Note: every value here is a machine-learned estimate of the named method's result; none was calculated or measured. Some random noise has been added.

The ML-estimated hybrid DFT (HSE06) result for the E_bind (positive if bound) for neutral defects of Bi on the W site neighboring C on the S site in 2H-tungsten disulfide (P63/mmc) is about 0.2 eV.
The ML-estimated hybrid DFT (HSE06) data give the binding energy of the complex for neutral defects (positive means attraction) for the vacancy–scandium complex (V<sub>Zn</sub>–Sc<sub>i</sub>) in monoclinic IGZO (P2/m, long-range-ordered alloy) as 7.9 eV.
Next is a Cu interstitial defect paired with a F interstitial defect (Cu_i–F_i) in cubic ZnS, where ML-estimated hybrid DFT (HSE06) puts the binding energy (positive if they attract) (between neutral defects) at 3.22 eV.
According to ML-estimated hybrid DFT (HSE06), the binding energy (positive if they attract) (between neutral defects) for a Nb–Ca defect pair (Nb<sub>i</sub>–Ca<sub>Ga</sub>) in CuAu-I ordered InGaAs<sub>2</sub> (P-4m2, tetragonal, long-range-ordered alloy) equals 1.1 eV.
This section concerns the Ti–Cu complex (Ti_i–Cu_i) in wurtzite zinc oxide (P6_3mc, hexagonal), whose Eb (neutral defects, positive if bound) in ML-estimated hybrid DFT (HSE06) is 1.1 eV.
Result for the Pt-vacancy pair (Pt<sub>Ge</sub>–V<sub>Ge</sub>) in tetragonal GeO<sub>2</sub>, ML-estimated hybrid DFT (HSE06) level, binding energy of the complex (energy released on pairing) for neutral defects: about 1.7 eV.
With ML-estimated hybrid DFT (HSE06), the E_bind for neutral pair from neutral constituents (isolated defects minus complex) for H on O's site next to Sb on Sn's site in alpha-SnO (P4/nmm) is about 0.66 eV.
For the binding energy (positive if they attract) (between neutral defects) for the Vac_Ga–Coᵢ center in gallium(III) antimonide-I, the ML-estimated hybrid DFT (HSE06) value is about 2.6 eV.
ML-estimated hybrid DFT (HSE06) predicts the pair binding energy for neutral pair from neutral constituents (> 0 is attractive) for Te on N's site next to interstitial Li in beta-Si3N4 (P63/m) to be -0.2 eV.
Note that the ML-estimated hybrid DFT (HSE06) pairing energy for neutral pair from neutral constituents (isolated defects minus complex) for B on Y's site next to Ni on Y's site in cubic Y2O3 (Ia-3) is 1.5 eV.
For an O_P-Hfᵢ pair in InP, the pairing energy (> 0 is attractive) for neutral pair from neutral constituents at the ML-estimated hybrid DFT (HSE06) level of theory is 1.15 eV.
In this work, the binding energy (positive if they attract) (between neutral defects) for an Ag interstitial defect neighboring the Cu self-interstitial in cuprite (Cu2O) at the ML-estimated hybrid DFT (HSE06) level is about 1.1 eV.
Evaluating the binding energy (positive if they attract) (between neutral defects) for the (Au_Si–Hf_Si) defect complex in 4H-silicon carbide with ML-estimated hybrid DFT (HSE06) gives 0.3 eV.
